To the reader: each result here is what a machine-learned model estimates the named functional would give, not a calculation or measurement. Some random noise has been added.

If you need the dopant segregation energy (best interface site relative to the semiconductor interior, negative if the interface is preferred) for the Mn_i defect at the interface between Mo (bcc) and Si(001) (remark: an idealized interface), surrogate r2SCAN gives -2.3 eV.
System: TiN(001) deposited over 9.2 atoms of S per square nanometre on Ta-ended 211 MAX-type Ta2AlC(0001) (remark: this method has passed no lab check, and failed one on pairs that react); functional: surrogate r2SCAN+rVV10; relaxed work of separation (cost per unit area of detaching the film, with the impurity on the more favourable face): 1.3 J/m².
In the case of interstitial Cl added to a dopant-vacancy complex of composition Al4V in Si, the interstitial trapping energy (energy before capture minus energy after, neutral charge states throughout) from surrogate HSE06 is 5.46 eV.
What does surrogate r2SCAN+rVV10 give for the work of separation (relaxed, with the impurity staying on whichever surface gives the lower energy) of the Sb(0001)/B-ended aluminium diboride-type ZrB2(0001) interface with 6.7 Mn atoms per square nanometre (remark: this method has passed no lab check, and failed one on pairs that react)? about 2.4 J/m².
Based on surrogate HSE06, the defect-defect binding energy for vanadium occupying one Zr site directly beside B at an interstitial site in ZrSiO4 (remark: all defects neutral) is estimated at about 2.93 eV.
Estimated pair binding energy (energy of the isolated neutral defects minus that of the neutral pair) for a defect pair in zircon, ZrSiO4 with interstitial Cu next to one Pd atom in place of a host Si atom (surrogate HSE06): about 5.9 eV.
Surrogate r2SCAN predicts the work of separation after relaxation for the interface between W(110) and cubic perovskite-type SrMoO3(110) containing 1/3 ML of P (remark: not checked against measurements) to be about 1.0 J/m².
When the La(111)/CrB-type VB(101) junction incorporating Mn at a dose of 9.9e14 cm^-2 (remark: not checked against measurements) is treated with surrogate r2SCAN, the work of adhesion (energy per area to part the interface into relaxed surfaces, leaving the impurity where the energy is lower) is 3.1 J/m².
We report the surrogate r2SCAN+rVV10 relaxed work of separation for Sr(001) on rock salt-type ZrC(001) with 1.4e15 atoms/cm² of O where the two meet (remark: this method has passed no lab check, and failed one on pairs that react) as 1.4 J/m2.
Surrogate HSE06 predicts the pairwise binding energy for the 1NN complex of a single Zr atom replacing Ge with the Ru interstitial in SiGe, ordered as zinc blende (the real alloy is random) (remark: all defects neutral) to be about 2.0 eV.
Modelling the W_Ti substitutional defect and substitutional La on the Ti site in adjacent positions in the SrTiO3 lattice with surrogate HSE06, one finds that the binding energy (neutral pair relative to its separate neutral parts, positive if bound) is 1.5 eV.
